Estimates from a network trained on simulations for known or invented materials (not simulated directly)

Calculations on Pd8PtZn2 (space group C2/m) with ML-r²SCAN yield a ħω_p of 3.51 eV.

With ML-r²SCAN, we obtain for amorphous Fe56B36Nb8 (remark: a learned potential made the glass) a density ρ of 7.15 g/cc.

With ML-r²SCAN, we obtain for CaSiGeTeO8 (space group P-1) an estimated VBM–CBM gap of 3.64 eV.

With ML-r2SCAN+D3, we obtain for melt-quenched amorphous Ge0.27As0.09S0.64 (remark: a learned potential made the glass) an energy of formation (E_form) of -0.23 eV atom⁻¹.

Calculations on a (213)-oriented AgGeInTe4Zn surface (space group I-4) with ML-r²SCAN yield a surface formation energy of 0.25 J/m².

With ML-r2SCAN+U+rVV10 and HSE06, we obtain for CaFe2O17Re2Se3 (space group C2/m) a static relative permittivity of 11.0.

With ML-r2SCAN+rVV10, we obtain for AsLa4P2Se (space group P2/m) an estimated VBM–CBM gap of 0.00 eV.

Calculations on AgF7Sr2 (space group C2/m) with ML-r²SCAN yield an electron band mass of 6.0 mₑ.